Crystal & Space group & Functional & Refractive index \\
\hline
MgNa$_4$O$_3$ & Cc & ML-r2SCAN, of the electrons alone, at long wavelengths & 1.659 \\
Fe$_2$O$_6$Te & P4$_2$/mnm & ML-HSE06, on the structure from r2SCAN+U, of the electrons alone, at long wavelengths & 2.23 \\